Neural-network predictions for known or invented materials (not simulated directly)

crystal & theory & work of adhesion W_adh for rigid separation [J/m^2] \\
\hline
CuZn (110) contact to single-layer BiOBr & ML-r²SCAN+rVV10 & 0.31 \\